# Estimates from a network trained on simulations for possibly hypothetical materials (not first-principles results)

When amorphous silicon-antimony-selenium (21 at.% Si, 20 at.% Sb and 59 at.% Se) is calculated with ML-r2SCAN with HSE06's shift (remark: a learned potential made the glass; this method failed a lab check), the predicted E_Tauc is 1.66 eV.